Machine-learning estimates, not calculations

## orthorhombic NiSi, vacancy-assisted diffusion of substitutional S on Si sites
surrogate DFT-r2SCAN results
migration barrier: 1.54 eV

## wurtzite GaN in P63mc, Be on Ga's site next to interstitial Cu
estimated DFT-HSE06 results
remark: shallow levels aren't counted
(0/+) defect level above the top of the valence band: 1.34 eV